Surrogate-model predictions for known or invented materials

Task: estimate the ML-r²SCAN+rVV10 with HSE06 band edges result for P4/nmm PrOI(001) on F-43m HfPdSn(110), fit 3 (remark: 4f levels left out).
Answer: Ev(film) - Ev(substrate) -3.00 eV

Task: estimate the ML-r²SCAN+U result for Ni₂BaF₆ (space group P4/m).
Answer: formation enthalpy -2.92 eV atom⁻¹

Task: estimate the ML-r2SCAN meta-GGA result for V₂Ca₂RaO₈ (space group R-3).
Answer: predicted bandgap 4.12 eV

Q: What does ML-r²SCAN+rVV10 give for Sr₃Rb₃Sb₂P (space group P-62m)?
A: The effective hole mass is 0.96 m0.

Task: estimate the ML-r2SCAN meta-GGA result for the (101) Ca₂BaF₆ surface (space group P4/mmm).
Answer: IP 7.97 eV

Task: estimate the ML-r2SCAN meta-GGA result for the Ca–Ta antisite pair in calcium metatantalate (CaTa₂O₆) (space group Pnma) (charge: 0).
Answer: close anti-site pair energy 4.01 eV

Q: What does ML-r2SCAN meta-GGA give for Bi₃Sb₃PdPt (space group Cm)?
A: The ħω_p is 3.36 eV.

Q: What does ML-r2SCAN meta-GGA give for amorphous Cu₂₀Fe₂₆Si₅₄ (remark: a learned potential made the glass; the modulus is about 15% above a fully relaxed glass's)?
A: The Young's modulus E is 143 GPa.

Task: estimate the ML-r²SCAN+rVV10 result for the Ba₂TiO₄(001)/As₂Te₃(001) interface (remark: this method failed a lab check).
Answer: interface separation energy 0.50 J/m²

Q: What does ML-HSE06 with spin–orbit coupling give for Al0.25Ga0.75As0.25Sb0.75/In0.375Al0.5625Ga0.0625As0.9375P0.0625 on InP(001) (remark: this method failed a lab check)?
A: The Ev(first layer) - Ev(second layer) is 0.83 eV.

Q: What does ML-r²SCAN+rVV10 give for the Ir₃Ge₇(110)/Hf₅Ge₃(10-10) interface (remark: this method failed a lab check)?
A: The interface separation energy is 3.70 J/m².

Q: What does ML-r²SCAN+U give for the (100) GeTiO₄ surface (space group I4₁md)?
A: The IP is 8.06 eV.

Q: What does ML-r²SCAN+rVV10 with HSE06 band edges give for Ge on B's site in LiBC4N4 (space group P-43m) (remark: further charges may be stable)?
A: The (+/0) donor level above the valence band is 4.36 eV.

Task: estimate the ML-DD-RSH-CAM result for P_Si in magnesium metasilicate (MgSiO₃) (space group P-4m2) (remark: further charges may be stable).
Answer: (+/0) donor level above the valence band 6.97 eV

Task: estimate the ML-HSE06 hybrid DFT result for CaSiP₂ (space group I-42d).
Answer: predicted bandgap 1.83 eV

Task: estimate the ML-r²SCAN+rVV10 with HSE06 band edges result for CuGaSe₂(103) covered by YCu₅(10-10) (remark: this method failed a lab check).
Answer: electron Schottky barrier 0.49 eV

Task: estimate the ML-HSE06 with spin–orbit coupling result for the junction between AlAs and In₀.₁₂₅Al₀.₈₇₅As (substrate: GaSb(001)) (remark: this method failed a lab check).
Answer: Ev(first layer) - Ev(second layer) -0.03 eV

Q: What does ML-r2SCAN meta-GGA give for HfPt₂O₆ (space group Pm)?
A: The predicted bandgap is 1.33 eV.

Task: estimate the ML-TASK result for Ga₁₈Mg₂AsP₇ (space group I-4m2).
Answer: predicted bandgap 0.36 eV

Q: What does ML-r²SCAN+D4 give for TmGd2O3FCl2 (space group P-1) (remark: 4f levels left out)?
A: The predicted bandgap is 4.55 eV.

Task: estimate the ML-r2SCAN meta-GGA result for Sc3Ni13B2 (space group P6/mmm).
Answer: bulk modulus B0 185 GPa

Q: What does ML-r2SCAN meta-GGA give for LaY2Al3 (space group P4/mmm)?
A: The ħω_p is 3.28 eV.

Q: What does ML-DD-RSH-CAM give for Te vacancy in Ca5Sc2Te2S6 (space group P21) (remark: further charges may be stable)?
A: The (+/0) donor level above the valence band is 2.14 eV.

Task: estimate the ML-r2SCAN meta-GGA result for amorphous Co₅₄Hf₄₆ (remark: a learned potential made the glass).
Answer: volumetric mass density 12.43 g/cm^3

Task: estimate the ML-r²SCAN+rVV10 with HSE06 band edges result for AgCu₂PS₄(110) on a BaMg₂Bi₂(0001) substrate.
Answer: Ev(film) - Ev(substrate) -1.67 eV

Q: What does ML-r2SCAN meta-GGA give for UCeCs₂N₄ (space group P2/m)?
A: The effective mass of electrons is 3.9 m0.

Q: What does ML-r²SCAN+rVV10 give for the Mo–Zr antisite pair in zirconium molybdate (ZrMo₂O₈) (space group P-3m1) (charge: 0)?
A: The close anti-site pair energy is 3.17 eV.

Task: estimate the ML-r2SCAN meta-GGA result for the (11-20) Cr₃Mg₂N₅ surface (space group P6₃/mmc).
Answer: work function Φ 4.24 eV

Task: estimate the ML model of a learned potential result for amorphous Si₀.₄₄Al₀.₄₂Sr₀.₁₄O₁.₆₅.
Answer: volumetric mass density 2.79 g/cm^3

Q: What does ML-r²SCAN and r²SCAN+rVV10 give for C₇H₅NaO₅S (space group P-1)?
A: The clamped-ion dielectric permittivity ε(∞) is 2.82.

Task: estimate the ML-r2SCAN meta-GGA result for the (0001) Sn₄AgInRb surface (space group P312).
Answer: work function Φ 2.28 eV

Task: estimate the ML-r²SCAN+rVV10 result for a dilute Cu solute in In (space group R-3m).
Answer: dissolution energy from the elemental solute 0.91 eV